These calculated values have been blurred a little, so none is exact.

Modelling Cd on Ga's site next to interstitial H in zinc-blende GaP (F-43m) with approximate hybrid DFT (HSE06), one finds that the binding energy (positive if they attract) (Fermi level at the conduction band's bottom) is -0.61 eV.
Question: For the Hg<sub>0.125</sub>Mg<sub>0.875</sub>S<sub>0.75</sub>Te<sub>0.25</sub>–InP heterointerface on a (110) InP substrate, what is the hole barrier from the first layer into the second in approximate HSE06 + spin-orbit coupling? Answer: -0.52 eV.
For the transition level above valence band (+2/+1) for Mg on Zr's site next to N on O's site in monoclinic ZrO2 (P21/c), the approximate DFT (r2SCAN) value is 1.5 eV.
Checked the approximate hybrid DFT (HSE06) transition level above valence band (+3/+2) for the complex formed by a B substitutional on Al and a C substitutional on N (BAl–CN) in w-AlN (remark: B_Al–C_N(+3) has rearranged away from the named sites) and got 0.82 eV.
For the partition energy (inside In0.25Ga0.75As less inside GaAs) for Sb in place of As at the interface of In0.25Ga0.75As on GaAs(001) (1.56×10¹⁴ per cm²), the approximate hybrid DFT (HSE06) value is -0.02 eV.
The value we adopt for the approximate r2SCAN+rVV10 with HSE06 band edges hole barrier from the lower sheet into the upper of Mo0.5W0.5S2 on GeI2 (remark: this method failed a lab check: barrier for holes) is about -0.8 eV.
Approximate PBE0 predicts the transition level above valence band (+1/0) for the complex formed by a La substitutional on Hf and a Li interstitial (La<sub>Hf</sub>–Li<sub>i</sub>) in m-HfO<sub>2</sub> to be about 0.8 eV.
For the crystalline Au<sub>3</sub>Ti–amorphous Al<sub>2</sub>O<sub>3</sub> interface (remark: a learned potential made the glass), approximate DFT (r2SCAN) gives the unrelaxed work of separation as 2.16 J/m².
Using approximate r2SCAN (Ansatz, relaxing), we find that the segregation energy per defect for a Σ3(111) grain boundary in Cu with C in hole 3 and its roomy atom taken out and its tight atom taken out is about -0.16 eV.
In the case of O on C's site next to S on C's site in C (Fd-3m) (remark: O_C–S_C(-1) has rearranged away from the named sites; O_C–S_C(-2) has rearranged away from the named sites), the transition level below conduction band (-1/-2) from approximate hybrid DFT (HSE06) is 0.46 eV.
Method: approximate r2SCAN+rVV10 with HSE06 band edges; property: hole barrier; structure: the NbS<sub>2</sub>/arsenene monolayer contact (remark: this method failed a lab check: a barrier's change between two contacts, against spectra); value: 0.03 eV.
The approximate r2SCAN (VASP, relaxed) number for the shift of the electron barrier of selenium replacing silicon at site 1 (surrounded by 1 Co and 4 Si) in atomic plane 2 of sample 1 of an amorphous Co<sub>0.50</sub>Si<sub>0.50</sub> contact on silicon is -0.08 eV.
With exchange and correlation described by approximate hybrid DFT (HSE06), the metastable transition level below conduction band (+1/0) for Mg on Zn's site next to N on O's site in wurtzite ZnO (P63mc) is about 1.8 eV.
When the complex formed by a Si substitutional on Y and an O self-interstitial (Si<sub>Y</sub>–O<sub>i</sub>) in cubic Y<sub>2</sub>O<sub>3</sub> (Ia-3, No. 206) (remark: the host may rearrange around Si_Y–O_i(+3)) is treated with approximate hybrid DFT (HSE06), the binding energy (positive if they attract) (Fermi level at the host's own trapped hole's level) is -0.05 eV.
In the approximate HSE06 + spin-orbit coupling description of the In<sub>0.4375</sub>Al<sub>0.5</sub>Ga<sub>0.0625</sub>As–GaAsSb (Sb content 62.5%) heterointerface on a (001) InP substrate, the hole barrier from the first layer into the second is -0.75 eV.
When diffusion of interstitial W in θ-Al<sub>2</sub>O<sub>3</sub> (2+ charge state, unpaired electrons: 2) is treated with approximate hybrid DFT (HSE06), the migration barrier (along [0 1 0]) is about 0.54 eV.
For a system consisting of the complex formed by a La substitutional on Zr and a Ti substitutional on Hf (LaZr–TiHf) in HfZrO<sub>4</sub> (Pc, No. 7, chemically ordered alloy), the approximate hybrid DFT (HSE06) binding energy (positive if they attract) (La_Zr(-1) + Ti_Hf(-1) → La_Zr–Ti_Hf(-2)) is -0.1 eV.
